Surrogate-model predictions

monoclinic ZrO2, Fe at a Zr site next to Sc replacing a Zr atom / ML-predicted HSE06 / binding energy (positive if they attract) (Fe_Zr(0) + Sc_Zr(-1) → Fe_Zr–Sc_Zr(-1)): 0.12 eV
α-quartz SiO2, Cd_Si-Li_i pair / ML-predicted HSE06 (remark: shallow levels aren't counted) / thermodynamic charge transition level (0/-1) from the valence band: 1.8 eV